Approximate values from a learned model.

When rhombohedral F1 La1 O1 [R-3m, No. 166] is calculated with ML-r²SCAN, the F_vib(100 K) is 44 meV atom⁻¹. We ran ML-r²SCAN on monoclinic Ca1 Ge2 Ni1 O6 [P21/c, No. 14] and found that its relative change in magnetic moment per unit volumetric strain, (dM/M)/(dV/V) is 0.0.